Predictions of a model fitted to DFT for materials that may not exist (not calculations).

Th$_3$Ni$_{13}$B$_2$ in P6/mmm, neutral V$_\text{Ni}$, Ni-rich | ML-r²SCAN | formation energy: 1.14 eV
Zn$_2$SiO$_4$ in P4$_1$22, neutral V$_\text{Si}$, Si-rich | ML-r²SCAN | formation energy: 13.18 eV
ZnCo3Al8O16 in P63mc, neutral O vacancy, O-rich | ML-r²SCAN+U | formation energy: 6.17 eV
CaRuIn in Pnma, neutral Ca vacancy, Ca-rich | ML-r²SCAN | formation energy: 2.59 eV
Y$_4$NiTe$_3$ in P2/c, neutral V$_\text{Y}$, Y-rich | ML-r²SCAN | formation energy: 2.25 eV
GaN in F-43m, neutral Ga vacancy, Ga-rich | ML-r²SCAN | formation energy: 7.57 eV
Al$_4$(As$_2$S$_6$)$_3$ in C2, neutral V$_\text{Al}$, Al-rich | ML-r²SCAN+rVV10 | formation energy: 5.43 eV
Sr$_2$Ca$_2$MnTiGe$_2$O$_{12}$ in P1, neutral V$_\text{O}$, O-rich | ML-HSE | formation energy: 2.41 eV
CaNiAs2 in Cmcm, neutral Ca vacancy, Ca-rich | ML-r²SCAN | formation energy: 3.55 eV
Sr2Pd3Ag in R-3m, neutral Sr vacancy, Sr-rich | ML-r²SCAN | formation energy: 2.03 eV
NaInO2 in P63/mmc, neutral O vacancy, O-rich | ML-r²SCAN | formation energy: 4.70 eV
CuAl3P2Te2 in Cmm2, neutral Cu vacancy, Cu-rich | ML-r²SCAN | formation energy: 0.29 eV